Task: estimate the ML-r²SCAN shifted to the HSE06 gap result for LaAgOS [P4bm].
Answer: refractive-index anisotropy at 589 nm 0.046